Estimated by a model fitted to DFT

[estimated r²SCAN+rVV10] I4/mcm Co2B(211)/Fm-3m SrO(100) (remark: this method failed a lab check: work of separation): interface separation energy = 1 J/m²
[estimated r²SCAN+rVV10] P-3m1 Er2O2Se(01-11) on P-3m1 MgCl2(0001): interface separation energy = 0.2 J/m²
[estimated r²SCAN+rVV10] P-3m1 BaMg2As2(0001)/Fd-3m Ge(111): interface separation energy = 1.1 J/m²
[estimated r²SCAN+rVV10] P6/mmm ZrB2(11-20)/F-43m BeTe(100) (remark: this method failed a lab check: work of separation): interface separation energy = 2.3 J/m²
[estimated r²SCAN+rVV10] Fm-3m Pt(100)/Cmcm ZrSi(010): interface separation energy = 5.1 J/m²
[estimated r²SCAN+rVV10] P-3m1 Co2AlSi2(0001)/F-43m AlP(111)A (remark: this method failed a lab check: work of separation): interface separation energy = 1.9 J/m²
[estimated r²SCAN+rVV10] Pnma IrGe(001)/R-3m SrSn2As2(0001): interface separation energy = 1.2 J/m²
[estimated r²SCAN+rVV10] Pm-3m LiTl(100)/P4/nmm BiOBr(001) (remark: this method failed a lab check: work of separation): interface separation energy = 0.7 J/m²
[estimated r²SCAN+rVV10] P-3m1 SrMg2Bi2(10-11) on Cmce BaSiN2(010): interface separation energy = 0.6 J/m²
[estimated r²SCAN+rVV10] P-3m1 Ni2In3(01-11)/Fm-3m Cu(100): interface separation energy = 2.3 J/m²
[estimated r²SCAN+rVV10] Fm-3m Pt(111)/P6_3/mmc Sc2O2S(0001) (remark: this method failed a lab check: work of separation): interface separation energy = 1 J/m²
[estimated r²SCAN+rVV10] Im-3m K(100)/Fd-3m NdMg2(100): interface separation energy = 0.7 J/m²
[estimated r²SCAN+rVV10] Pm-3n V3Sn(100)/Pbcn W2C(111): interface separation energy = 4.7 J/m²
[estimated r²SCAN+rVV10] Fd-3m PrPt2(100)/P4/mbm Mo3B2(100): interface separation energy = 3.9 J/m²
[estimated r²SCAN+rVV10] I4/mmm MoSi2(110)/P4/nmm LaCuOS(102) (remark: this method failed a lab check: work of separation): interface separation energy = 1.4 J/m²
[estimated r²SCAN+rVV10] Pm-3m SrHg(100)/Im-3m W(110): interface separation energy = 2.5 J/m²
[estimated r²SCAN+rVV10] I4/mmm ZrAl3(001) on Pm-3m YMg(100): interface separation energy = 2.7 J/m²
[estimated r²SCAN+rVV10] P4/nmm SrTiN2(001)/P6_3/mmc CuScO2(11-20): interface separation energy = 1.7 J/m²
[estimated r²SCAN+rVV10] Pnma PtSi(100)/R-3m HgIn(01-12): interface separation energy = 1.9 J/m²
[estimated r²SCAN+rVV10] Pm-3m TmAu(100)/Pm-3m ErMg(100): interface separation energy = 2.8 J/m²
[estimated r²SCAN+rVV10] R3m MoS2(0001)/Cmcm CaPtO3(010): interface separation energy = 0.8 J/m²
[estimated r²SCAN+rVV10] Fm-3m Ir(110)/P2_1/c LaTaO4(100) (remark: this method failed a lab check: work of separation): interface separation energy = 2.1 J/m²
[estimated r²SCAN+rVV10] Pmmn Cu3Al(100)/Pnma Cr3C(010): interface separation energy = 4.5 J/m²
[estimated r²SCAN+rVV10] interface between La(001) and Mo-terminated Mo3Si(001) (remark: this method has passed no lab check, and failed one on pairs that react): work of interfacial separation per unit area = 3 J/m²
[estimated r²SCAN+rVV10] interface between Ti(0001) and LaAlO3(10−14) (remark: this method failed a lab check: a work of adhesion's change between two substrates): work of interfacial separation per unit area = 2.6 J/m²
[estimated r²SCAN+rVV10] P2_1/m Ta2Se3(10-1)/F-43m NbRuSb(110) (remark: this method failed a lab check: work of separation): interface separation energy = 1.1 J/m²
[estimated r²SCAN+rVV10] P6_3/mmc Hf(0001)/Pm-3m TiRu(100): interface separation energy = 5.4 J/m²
[estimated r²SCAN+rVV10] Im-3m Ta(100)/C222_1 Y3TaO7(010) (remark: this method failed a lab check: work of separation): interface separation energy = 1.5 J/m²
[estimated r²SCAN+rVV10] Pnma Ni2Ge(100) on Pm-3m YMg(110): interface separation energy = 2.9 J/m²
[estimated r²SCAN+rVV10] F-43m BAs(110)/P2_12_12_1 ZnO2H2(001): interface separation energy = 1.8 J/m²
[estimated r²SCAN+rVV10] P6_3/mmc AuSn(10-11)/I4/mcm V5Si3(110): interface separation energy = 2.8 J/m²
[estimated r²SCAN+rVV10] P6_3/mmc Ti2InN(10-10)/I4/mcm BaTe2(100) (remark: this method failed a lab check: work of separation): interface separation energy = 0.9 J/m²